Calculated results with some random noise added

{"compound": "TiO2", "space_group": "P42/mnm", "system": "mobile interstitial Mo in charge state +6, rutile", "method": "approximate HSE06", "remark": "r2SCAN's barrier changed by +0.97 eV from the smaller supercell to the larger, so it may not be converged in the cell's size", "migration barrier (along [1 -1 0]) [eV]": 0.98}
{"compound": "WSe2", "space_group": "P63/mmc", "system": "migration of interstitial Ti, bulk 2H, charge +2, unpaired electrons: 2", "method": "approximate r2SCAN", "remark": "r2SCAN's barrier changed by -0.13 eV from the smaller supercell to the larger, so it may not be converged in the cell's size", "rate-limiting migration barrier (within the (0 0 1) plane) [eV]": 0.45}